Estimates from a network trained on simulations for materials that may not exist (not calculations)

Fm-3m PbTe(100) on F-43m GaP(110)
functional: ML-r2SCAN+rVV10
remark: this method failed a lab check
work of separation: 0.42 J/m²

B6As(01-12) (R-3m) with a NbP(103) (I4_1md) overlayer
functional: ML-r2SCAN+rVV10
remark: this method failed a lab check
work of separation: 2.56 J/m²

Ta2GaC(0001) (P6_3/mmc) with a PdTe2(0001) (P-3m1) overlayer
functional: ML-r2SCAN+rVV10
remark: this method failed a lab check
work of separation: 2.81 J/m²

BaSi2O5(100) (Pnma) with a Pd3Te2(021) (Cmcm) overlayer
functional: ML-r2SCAN+rVV10
remark: this method failed a lab check
work of separation: 0.43 J/m²

SrBr2(001) (P4/n) with a TaNi3(100) (Pmmn) overlayer
functional: ML-r2SCAN+rVV10
remark: this method failed a lab check
work of separation: 0.88 J/m²

P3121 BaZnO2(01-12) on R-3m RbDyO2(10-14)
functional: ML-r2SCAN+rVV10
remark: this method failed a lab check
work of separation: 1.07 J/m²

ZnTe(110) (F-43m) with a ZrSi2(010) (Cmcm) overlayer
functional: ML-r2SCAN+rVV10
remark: this method failed a lab check
work of separation: 1.37 J/m²

SrZnF4(001) (I4_1/a) with a Cu(111) (Fm-3m) overlayer
functional: ML-r2SCAN+rVV10
remark: this method failed a lab check
work of separation: 0.52 J/m²

Cu2GeSe3(010) (Cc) with a HfO2(110) (Fm-3m) overlayer
functional: ML-r2SCAN+rVV10
remark: this method failed a lab check
work of separation: 1.28 J/m²

LaZn(110) (Pm-3m) with a TaAs2(20-1) (C2/m) overlayer
functional: ML-r2SCAN+rVV10
remark: this method failed a lab check
work of separation: 2.57 J/m²

Re(0001) (P6_3/mmc) with a Cu(100) (Fm-3m) overlayer
functional: ML-r2SCAN+rVV10
remark: this method failed a lab check
work of separation: 4.03 J/m²

SiO2(100) (P4_12_12) with a LaOBr(001) (P4/nmm) overlayer
functional: ML-r2SCAN+rVV10
remark: this method failed a lab check
work of separation: 1.01 J/m²

BaTe3(101) (P-42_1m) with a MgO(100) (Fm-3m) overlayer
functional: ML-r2SCAN+rVV10
remark: this method failed a lab check
work of separation: 0.35 J/m²

KNdS2(10-14) (R-3m) with an Au(100) (Fm-3m) overlayer
functional: ML-r2SCAN+rVV10
remark: this method failed a lab check
work of separation: 0.98 J/m²

ZnS(10-10) (P6_3mc) [4H polytype] with a RuSe2(100) (Pa-3) overlayer
functional: ML-r2SCAN+rVV10
remark: this method failed a lab check
work of separation: 0.79 J/m²

Pnma Nb2C(100) on P21/m ZrSe3(001)
functional: ML-r2SCAN+rVV10
remark: this method failed a lab check
work of separation: 2.57 J/m²

W(100) (Im-3m) with a Pd(100) (Fm-3m) overlayer
functional: ML-r2SCAN+rVV10
remark: this method failed a lab check
work of separation: 5.44 J/m²

ZrO2(110) (Fm-3m) with a Cu3Al(001) (Pmmn) overlayer
functional: ML-r2SCAN+rVV10
remark: this method failed a lab check
work of separation: 1.45 J/m²

CuBSe2(101) (I-42d) with a Fe3Al(110) (Fm-3m) overlayer
functional: ML-r2SCAN+rVV10
remark: this method failed a lab check
work of separation: 2.03 J/m²

Pn-3m Cu2O(111) on Fm-3m PbF2(111)
functional: ML-r2SCAN+rVV10
remark: this method failed a lab check
work of separation: 0.91 J/m²

RuGa2(010) (Fddd) with a Co2MnSi(111) (Fm-3m) overlayer
functional: ML-r2SCAN+rVV10
remark: this method failed a lab check
work of separation: 4.02 J/m²

CaGa2As2(20-25) (R-3m) with a CaIn2P2(0001) (P6_3/mmc) overlayer
functional: ML-r2SCAN+rVV10
remark: this method failed a lab check
work of separation: 1.36 J/m²

MgAl2Se4(0001) (R-3m) with a LiZn(100) (Fd-3m) overlayer
functional: ML-r2SCAN+rVV10
remark: this method failed a lab check
work of separation: 0.33 J/m²

Bi2Ga4O9(001) (Pbam) with a LaAlO3(10-14) (R-3c) overlayer
functional: ML-r2SCAN+rVV10
remark: this method failed a lab check
work of separation: 0.90 J/m²